Estimates for ideal, clean interfaces

[ML-estimated r2SCAN+rVV10] ScPt₃(111) (Pm-3m)/Ru(10-11) (P6₃/mmc) interface: work of separation = 4.75 J/m²
[ML-estimated r2SCAN+rVV10] CuAl₂(101) (I4/mcm)/MgAl₂O₄(110) (Fd-3m) interface (remark: this method failed a lab check: work of separation): work of separation = 1.26 J/m²
[ML-estimated r2SCAN+rVV10] Ru(10-10) (P6₃/mmc)/Ti₂GaN(10-10) (P6₃/mmc) interface: work of separation = 3.05 J/m²
[ML-estimated r2SCAN+rVV10] NbGa₃(001) (I4/mmm)/Ba₃SiO₅(001) (I4/mcm) interface (remark: this method failed a lab check: work of separation): work of separation = 1.08 J/m²
[ML-estimated r2SCAN+rVV10] NbIr(110) (P4/mmm)/ZnCl₂(100) (Pna2₁) interface (remark: this method failed a lab check: work of separation): work of separation = 1.48 J/m²
[ML-estimated r2SCAN+rVV10] MnSe(100) (Fm-3m)/LaAlO₃(100) (Pm-3m) interface: work of separation = 1.25 J/m²
[ML-estimated r2SCAN+rVV10] R-3m B13C2(01-15) on P4/nmm PbClF(001) (remark: this method failed a lab check: work of separation): work of separation = 0.85 J/m²
[ML-estimated r2SCAN+rVV10] HfO₂(111) (Fm-3m)/Cs₂HgO₂(001) (I4/mmm) interface: work of separation = 0.3 J/m²
[ML-estimated r2SCAN+rVV10] Pnma BaSi2O5(100) on P21/c Ba2Bi2O5(100): work of separation = 0.52 J/m²
[ML-estimated r2SCAN+rVV10] YGe₃(010) (Cmcm)/Ta₄AlC₃(0001) (P6₃/mmc) interface: work of separation = 4.44 J/m²
[ML-estimated r2SCAN+rVV10] C2/c Ta6S(001) on Fm-3m Mg2Ge(110) (remark: this method failed a lab check: work of separation): work of separation = 2.85 J/m²
[ML-estimated r2SCAN+rVV10] B(10-11) (R-3m)/SiO₂(101) (P4₁2₁2) interface: work of separation = 3.4 J/m²
[ML-estimated r2SCAN+rVV10] BaPdS₂(010) (Cmcm)/AgCd₂GaS₄(110) (Pmn2₁) interface: work of separation = 0.55 J/m²
[ML-estimated r2SCAN+rVV10] Pnma Ru2Si(001) on Cmcm InI(111) (remark: this method failed a lab check: work of separation): work of separation = 1.32 J/m²
[ML-estimated r2SCAN+rVV10] NiSb(10-10) (P6₃/mmc)/SrTl(100) (Pm-3m) interface: work of separation = 1.83 J/m²
[ML-estimated r2SCAN+rVV10] CoSi(100) (P2₁3)/PbCl₂(100) (Pnma) interface (remark: this method failed a lab check: work of separation): work of separation = 0.86 J/m²
[ML-estimated r2SCAN+rVV10] P63/mmc Pt2B(10-10) on Fm-3m Co2MnSi(111): work of separation = 4.13 J/m²
[ML-estimated r2SCAN+rVV10] TbMg(110) (Pm-3m)/NiSi₃P₄(101) (I-42m) interface (remark: this method failed a lab check: work of separation): work of separation = 2.6 J/m²
[ML-estimated r2SCAN+rVV10] Fm-3m TiN(100) on Fm-3m RbF(100) (remark: this method failed a lab check: work of separation): work of separation = 0.45 J/m²
[ML-estimated r2SCAN+rVV10] K(111) (Im-3m)/RbPrSe₂(0001) (R-3m) interface (remark: this method failed a lab check: work of separation): work of separation = 0.41 J/m²
[ML-estimated r2SCAN+rVV10] WS₂(0001) (P6₃/mmc)/K₂SiF₆(111) (Fm-3m) interface: work of separation = 0.22 J/m²
[ML-estimated r2SCAN+rVV10] Ti₃O(10-11) (P-31c)/MgBe₂N₂(0001) (P-3m1) interface (remark: this method failed a lab check: work of separation): work of separation = 1.91 J/m²
[ML-estimated r2SCAN+rVV10] AgMg(110)/Li₂O(110) (remark: this method failed a lab check: a work of adhesion's change between two substrates): work of separation = 1.15 J/m²
[ML-estimated r2SCAN+rVV10] LaPt₂(110) (Fd-3m)/TaMoN(001) (P4/nmm) interface: work of separation = 1.99 J/m²